- amorphous La2O3 on SiGe3: ML-r2SCAN with hybrid band edges (remark: a learned potential made the glass; this method failed a lab check) electron barrier 2.43 eV
- Sc$_{0.6}$Ga$_{0.4}$O$_{1.5}$ deposited on InAs: ML-r2SCAN with hybrid band edges (remark: a learned potential made the glass; this method failed a lab check) electron barrier 2.77 eV
- Si$_{0.8}$B$_{0.2}$O$_{1.63}$N$_{0.18}$ deposited on 4H-SiC: ML-r2SCAN with hybrid band edges (remark: a learned potential made the glass; this method failed a lab check) electron barrier 3.15 eV
- Nb$_{0.9}$Al$_{0.1}$O$_{2.4}$ deposited on Si: ML-r2SCAN with hybrid band edges (remark: a learned potential made the glass; this method failed a lab check) electron barrier 0.19 eV
- GaLuO$_3$ deposited on GaN: ML-r2SCAN with hybrid band edges (remark: a learned potential made the glass; this method failed a lab check) electron barrier 0.92 eV
- Ac$_{0.9}$Y$_{0.1}$O$_{1.09}$N$_{0.27}$ deposited on 4H-SiC: ML-r2SCAN with hybrid band edges (remark: a learned potential made the glass; this method failed a lab check) electron barrier -0.42 eV
- amorphous Y0.8Nd0.2O1.5 on GaN: ML-r2SCAN with hybrid band edges (remark: a learned potential made the glass; this method failed a lab check; 4f levels left out) electron barrier 1.37 eV
- Zn$_{0.6}$Zr$_{0.4}$O$_{1.4}$ deposited on InP: ML-r2SCAN with hybrid band edges (remark: a learned potential made the glass; this method failed a lab check) electron barrier 1.43 eV
- Hf$_{0.7}$Ga$_{0.3}$O$_{1.59}$N$_{0.18}$ deposited on SiGe: ML-r2SCAN with hybrid band edges (remark: a learned potential made the glass; this method failed a lab check) electron barrier 1.58 eV
- Si$_{0.9}$Al$_{0.1}$O$_{1.95}$ deposited on GaP: ML-r2SCAN with hybrid band edges (remark: a learned potential made the glass; this method failed a lab check) electron barrier 3.38 eV
- HfO$_2$ deposited on SiGe: ML-r2SCAN with hybrid band edges, after melting in r2SCAN (remark: this method failed a lab check) electron barrier 2.03 eV
- Sr$_{0.7}$Nb$_{0.3}$O$_{1.45}$ deposited on Si: ML-r2SCAN with hybrid band edges (remark: a learned potential made the glass; this method failed a lab check) electron barrier 1.07 eV
- Zn$_{0.6}$Ti$_{0.4}$O$_{1.02}$N$_{0.25}$ deposited on GaN: ML-r2SCAN with hybrid band edges (remark: a learned potential made the glass; this method failed a lab check) electron barrier 0.63 eV
- amorphous Dy2Se3 on GaN: ML-r2SCAN with hybrid band edges (remark: a learned potential made the glass; this method failed a lab check; 4f levels left out) electron barrier 0.87 eV
- Be$_2$Ga$_2$O$_5$ deposited on AlGaAs$_2$: ML-r2SCAN with hybrid band edges (remark: a learned potential made the glass; this method failed a lab check) electron barrier 0.33 eV
- amorphous Nb0.8Ti0.2O2.4 on 4H-SiC: ML-r2SCAN with hybrid band edges (remark: a learned potential made the glass; this method failed a lab check) electron barrier -0.20 eV
- Sc$_{0.6}$Al$_{0.4}$O$_{0.91}$N$_{0.39}$ deposited on SiGe: ML-r2SCAN with hybrid band edges (remark: a learned potential made the glass; this method failed a lab check) electron barrier 1.72 eV
- Si$_{0.6}$Hf$_{0.4}$Te$_2$ deposited on GaN: ML-r2SCAN with hybrid band edges (remark: a learned potential made the glass; this method failed a lab check) electron barrier 1.07 eV
- amorphous La0.8Hf0.2O1.6 on monolayer MoTe2: ML-r2SCAN with hybrid band edges (remark: a learned potential made the glass; this method failed a lab check) electron barrier 3.12 eV
- Sc$_{0.7}$Ti$_{0.3}$O$_{1.65}$ deposited on 4H-SiC: ML-r2SCAN with hybrid band edges (remark: a learned potential made the glass; this method failed a lab check) electron barrier 0.05 eV
- Ga$_{0.9}$Ca$_{0.1}$O$_{1.45}$ deposited on 4H-SiC: ML-r2SCAN with hybrid band edges (remark: a learned potential made the glass; this method failed a lab check) electron barrier -0.92 eV
- Sc$_{0.7}$Zr$_{0.3}$O$_{1.2}$N$_{0.3}$ deposited on 1L MoS$_2$: ML-r2SCAN with hybrid band edges (remark: a learned potential made the glass; this method failed a lab check) electron barrier 2.24 eV
- Ti$_{0.6}$Sc$_{0.4}$O$_{1.8}$ deposited on GaP: ML-r2SCAN with hybrid band edges (remark: a learned potential made the glass; this method failed a lab check) electron barrier 0.38 eV
- Hf$_{0.6}$B$_{0.4}$O$_{1.1}$N$_{0.47}$ deposited on GaN: ML-r2SCAN with hybrid band edges (remark: a learned potential made the glass; this method failed a lab check) electron barrier 1.87 eV